Predictions of a model fitted to DFT for possibly hypothetical materials:

ML-HSE06 hybrid DFT run on Sr2AuMo (R-3m) finished: predicted energy band gap = 0.00 eV
ML-HSE06 hybrid DFT run on PbCu₂O₄ (P4/mnc) finished: predicted energy band gap = 1.46 eV
ML-HSE06 hybrid DFT run on Pd₅SiS₂ (I4/mmm) finished: predicted energy band gap = 0.00 eV
ML-HSE06 hybrid DFT run on V₃F₁₁ (C2/c) finished: predicted energy band gap = 3.05 eV
ML-HSE06 hybrid DFT run on AgNiS₄ (P2/c) finished: predicted energy band gap = 0.00 eV
ML-HSE06 hybrid DFT run on VMn₂S₄ (Imma) finished: predicted energy band gap = 0.00 eV
ML-HSE06 hybrid DFT run on Na₂Ag₂TeS (Pmmn) finished: predicted energy band gap = 1.48 eV
ML-HSE06 hybrid DFT run on double perovskite Sr₂ErNbO₆ (remark: 4f levels left out) finished: predicted energy band gap = 4.88 eV